Surrogate-model predictions

Task: estimate the surrogate r²SCAN+rVV10 result for a CaTiO3(001)/Ba2PbO4(110) stack.
Answer: work of separation 1.24 J m⁻²

Task: estimate the surrogate r²SCAN+rVV10 result for a XeIF7(001)/SrMoO4(001) stack.
Answer: work of separation 0.22 J m⁻²

Q: What does surrogate r²SCAN+rVV10 give for a CaTi2O4(010)/CuAu(110) stack?
A: The work of separation is 2.06 J m⁻².

Q: What does surrogate r²SCAN+rVV10 give for a Cu2ZnSnSe4(100)/BaZrO3(100) stack?
A: The work of separation is 0.43 J m⁻².